PrNi4B (I4_1/acd), praseodymium–boron anti-site defect pair, charge: 0 | ML-DFT (r2SCAN) | energy cost of swapping two nearby atoms: 4.67 eV
CoPt6Zn (P4/mmm), Zn and Pt on each other's sites, charge: 0 | ML-DFT (r2SCAN) | energy cost of swapping two nearby atoms: 0.41 eV